Learned estimates of DFT results for possibly hypothetical materials (not calculations):

ML-RPBE predicts that rhombohedral La₄Rh₃Se(101̄7) (R3̄m, rhombohedral) has a RPBE adsorption energy of OH of -1.6 eV. ML-RPBE predicts that orthorhombic Co₄Sn₅(001) (Cmcm, orthorhombic) has a RPBE adsorption energy of CO of -1.7 eV. an ML model of the study of adsorption in HSE06+D4 (starting from r2SCAN+rVV10's structures) predicts that cubic InSn₃(111) (Pm3̄m, cubic) has a sulfur adsorption energy E_ads at the HSE06-D4 level of -0.3 eV. ML-DFT (r2SCAN) predicts that tetragonal RuY₃Zn₂(001) (P4/mmm, tetragonal) has an adsorption energy E_ads of Cl at the r2SCAN level of -2.9 eV.